Machine-learning estimates for possibly hypothetical materials (not calculations):

ML-r²SCAN gives the Ba-Pd-Tl compound BaPdTl3 [#107] a reflectance (650 nm) of 67.5 %.

ML-r²SCAN gives the Zr-Ir-Sn compound Zr6IrSn [#148] a reflectance (650 nm) of 60.7 %.

ML-r²SCAN predicts that TiFeIrZn [F-43m] has a reflectance (650 nm) of 54.5 %.

ML-r²SCAN predicts that barium nickel germanide (BaNi3Ge2) [#194] has a reflectance (650 nm) of 52.4 %.

ML-r²SCAN predicts that titanium platinum silicide (Ti2PtSi4) [#63] has a reflectance (650 nm) of 54.0 %.

ML-r²SCAN predicts that the Sr-Mg-Pd-Al compound SrMgPd2Al [#119] has a reflectance (650 nm) of 76.1 %.

ML-r²SCAN+rVV10 gives barium tin bismuth nitride (Ba2SnBiN) [#123] a reflectance (650 nm) of 52.4 %.

ML-r²SCAN predicts that the Y-Ga compound Y2Ga [#189] has a reflectance (650 nm) of 52.5 %.

ML-r²SCAN predicts that the La-Rh-Ag-Zn compound La2RhAgZn [#187] has a reflectance (650 nm) of 54.8 %.

ML-r²SCAN gives the Sc-Pd-Au-Sn compound ScPdAuSn [#216] a reflectance (650 nm) of 66.0 %.

ML-r²SCAN gives La6Pd2Ag [C2/m] a reflectance (650 nm) of 65.3 %.

ML-r²SCAN predicts that SrY2Zn9 [R-3m] has a reflectance (650 nm) of 67.3 %.